Estimated by a model fitted to DFT

We ran estimated r2SCAN+rVV10 on a film of YB4(100) on Bi2Ru2O7(111) and found that its interface separation energy is 3.38 J/m2.

When a film of Sm(0001) on TmIn3(111) is calculated with estimated r2SCAN+rVV10, the interface separation energy is 2.21 J/m2.

We ran estimated r2SCAN+rVV10 on a film of BaF2(111) on KPrO2(0001) and found that its interface separation energy is 0.23 J/m2.

When a film of PtAl(110) on TaSi2(10-10) is calculated with estimated r2SCAN+rVV10, the interface separation energy is 4.16 J/m2.

We ran estimated r2SCAN+rVV10 on a film of Ba2PCl(10-14) on AgGaTe2(110) and found that its interface separation energy is 0.78 J/m2.

When a film of Cu3Sn(001) on Mo2N(100) is calculated with estimated r2SCAN+rVV10, the interface separation energy is 2.45 J/m2.

We ran estimated r2SCAN+rVV10 on a film of bcc W(100) on Ag2GeO3(001) (remark: this method failed a lab check: work of separation) and found that its interface separation energy is 3.35 J/m2.

We ran estimated r2SCAN+rVV10 on a film of BiCuS2(100) on KLaO2(10-14) and found that its interface separation energy is 0.7 J/m2.

We ran estimated r2SCAN+rVV10 on a film of ZrS(001) on LuIr2(110) and found that its interface separation energy is 2.59 J/m2.

We ran estimated r2SCAN+rVV10 on Ccce AuSn4(001) on Fm-3m LaBi(100) and found that its interface separation energy is 0.91 J/m2.

When a film of PtSe2(0001) on NbC(100) is calculated with estimated r2SCAN+rVV10, the interface separation energy is 0.94 J/m2.

We ran estimated r2SCAN+rVV10 on a film of ErMg(100) on SrNb6O16(010) (remark: this method failed a lab check: work of separation) and found that its interface separation energy is 4.21 J/m2.